- MnMg3I6Br2 [No. 194]: ML-HSE06 predicted band gap E_g 3.84 eV
- ZrCeSrBaO6 [No. 2]: ML-HSE06 predicted band gap E_g 4.27 eV
- C34H20N2O8 [No. 2]: ML-HSE06 predicted band gap E_g 2.54 eV
- Ir10Se3N15 [No. 8]: ML-HSE06 predicted band gap E_g 0.00 eV